Predictions of a model fitted to DFT for materials that may not exist (not calculations).

Compound, Space group, Functional, Debye temperature [K]
La3TeGa5O14, P321, ML-DFT-r2SCAN, 373
TlFeTc2O8, P-1, ML-r2SCAN+U, 234
Ba3Zn5, P63/mmc, ML-DFT-r2SCAN, 162
SrMgAu2Ge2, P-3m1, ML-DFT-r2SCAN, 236
Ni3Pd2Ba2, C2/m, ML-DFT-r2SCAN, 212
Sn4RuP4, P1, ML-DFT-r2SCAN, 357
Ga6Ca3La2, P-6m2, ML-DFT-r2SCAN, 276
NbSiS, R-3m, ML-r2SCAN+rVV10, 327